Compound & Space group & System & Functional & Remark & Result \\
\hline
Pm-3m BaMoO3(110) on R-3m RbHoSe2(0001) & - & - & ML-r²SCAN+rVV10 & this method failed a lab check & work of separation 0.35 J m-2 \\
Ca3Ge2P4 & P21/c & S on P's site & ML-DD-RSH-CAM & further charges may be stable & acceptor ionization energy (-/0) 1.40 eV \\
Ba2SrGaO6 & Fm-3m & neutral Sr vacancy, Sr-rich & ML-r²SCAN & - & formation energy E$_{f}$ 7.03 eV \\
amorphous aluminum hafnium oxide (Hf/(Al+Hf) = 0.31) & - & - & ML-r²SCAN with HSE06's shift & a learned potential made the glass; this method failed a lab check & estimated optical band gap E$_{g}$ from the Tauc plot 5.88 eV \\